# Machine-learning estimates for known or invented materials (not first-principles results)

monoclinic BaLaY₂S₄ (No. 10); ML-r²SCAN; ωp,min: 4.3 eV
Pd5PtAu6 (Immm); ML-r²SCAN; ωp,min: 5.6 eV